{"formula": "F-43m CuBr(100) on P-3m1 TiS2(0001)", "xc": "ML-r2SCAN+rVV10 with HSE06 band edges", "ΔEv (CuBr relative to TiS2) [eV]": -0.23}
{"formula": "P4mm PbTiO3(100) on P63mc CuI(0001)A", "xc": "ML-r2SCAN+rVV10 with HSE06 band edges", "ΔEv (PbTiO3 relative to CuI) [eV]": -1.28}
{"formula": "trigonal ZrS2(0001)/cubic YN(100) heterojunction", "xc": "ML-r2SCAN+rVV10 with HSE06 band edges", "ΔEv (ZrS2 relative to YN) [eV]": -0.99}
{"formula": "P42/mnm MgF2(100) on F-43m AlAs(110)", "xc": "ML-r2SCAN+rVV10 with HSE06 band edges", "ΔEv (MgF2 relative to AlAs) [eV]": -6.59}